formula	functional	remark	electron barrier from SiGe into Sc0.9Nd0.1O1.09N0.27 [eV]
a-Sc0.9Nd0.1O1.09N0.27 deposited on SiGe	ML-r2SCAN with hybrid band edges	a learned potential made the glass; this method failed a lab check; 4f levels left out	1.69